Machine-learning estimates, not calculations

When CoAl(110) bonded to HfSiO4(101) is calculated with estimated r²SCAN+rVV10 (remark: this method failed a lab check: a work of adhesion's change between two substrates), the work of separation is 1.28 J m⁻².
When Al3Sc(111) bonded to N-terminated Ta2N(−12−11) is calculated with estimated r²SCAN+rVV10 (remark: this method has passed no lab check, and failed one on pairs that react), the work of separation is 2.96 J m⁻².